Rough figures, taken from calculations and perturbed at random.

Entry for a C_O-Zn_Al pair in α-Al₂O₃ (remark: C_O–Zn_Al(+5) may not be converged; the host may rearrange around C_O–Zn_Al(+5)): approximate HSE06 metastable (5+/4+) level's depth below the conduction band minimum = 6.52 eV.
The approximate r2SCAN+rVV10 with HSE06 band edges data give the conduction band step from GaSe to In₂Se₃-oct for the In2Se3-oct/GaSe vdW heterojunction as -2.30 eV.
Our approximate HSE06 estimate of the complex binding energy for E_F = E_v + E_g/2 (positive means attraction) for a Cl_O-Hᵢ pair in monoclinic ZrO₂ (P2₁/c) is about 0.30 eV.
We report the approximate r2SCAN interfacial segregation energy (Si bulk reference) for an interfacial Te_Ge or Te_Si defect in the Si₀.₅Ge₀.₅/Si(110) heterostructure (1.19×10¹⁴ per cm²) (remark: the alloy is an ordered stand-in) as about -0.03 eV.
For a Ti_Hf-Nᵢ pair in baddeleyite-type HfO₂ (remark: Ti_Hf–N_i can rearrange into a lower defect), the approximate HSE06 metastable (0/-) level's depth below the conduction band minimum is 2.8 eV.
Question: For a Sr_La-V_La pair in hexagonal La₂O₃ (P-3m1) (remark: the host may rearrange around Sr_La–v_La(0); the host may rearrange around Sr_La–v_La(-2)), what is the (0/2-) level relative to the valence band maximum in approximate HSE06? Answer: about 1.27 eV.
With the approximate HSE06 functional, the E_mig for 3D diffusion for Hf migration by the interstitial mechanism in BAs (F-43m, zinc-blende, charge +2) works out to 2.65 eV.
This section concerns ML InSe supported on Ir(111), whose energy per unit area to separate the interface into unrelaxed slabs in approximate r2SCAN+rVV10 is about 0.8 J m-2.
Our approximate HSE06 estimate of the metastable (5+/4+) level's depth below the conduction band minimum for a C_O-Zn_Al pair in α-Al₂O₃ (R-3c) (remark: C_O–Zn_Al(+5) may not be converged; the host may rearrange around C_O–Zn_Al(+5)) is about 6.9 eV.
Note on largely disordered La₃Cu on a-Al₂O₃, with 4.5 O/nm² at the interface (remark: a learned potential made the glass): work per unit area to separate the interface without relaxation with approximate r2SCAN is about 3.7 J m-2.
The approximate r2SCAN data give the E_f^vac for vacancy-mediated Cr diffusion on the Pt sublattice in Pt (remark: In r2SCAN the guest polarises the host, so that the supercell has 14 Bohr magnetons at the lowest form, and 8 at the saddle) as about 0.6 eV.
For B in place of Ge or Si at the interface of Si0.5Ge0.5 on Ge(001) (1.55×10¹⁴ per cm²) (remark: the alloy is an ordered stand-in), the substitutional impurity energy on the silicon site in the bulk region of Si₀.₅Ge₀.₅, referenced to the principal interface site at the approximate HSE06 level of theory is 0.09 eV.
Our approximate HSE06 estimate of the metastable (4-/5-) level relative to the valence band maximum for a Ti_Hf-Oᵢ pair in ferroelectric orthorhombic HfO₂ is 6.1 eV.
Density functional theory with approximate HSE06+SOC puts the valence band step from GaAs to In₀.₃₁₂₅Al₀.₆₈₇₅As₀.₃₇₅P₀.₆₂₅ for an In₀.₃₁₂₅Al₀.₆₈₇₅As₀.₃₇₅P₀.₆₂₅/GaAs heterostructure on GaAs(001) at -0.88 eV.
Within approximate r2SCAN+rVV10 with HSE06 band edges, the valence band step from SiH to HfNBr for the SiH/HfNBr vdW heterojunction (remark: this method failed a lab check: barrier for holes) comes to about -1.31 eV.
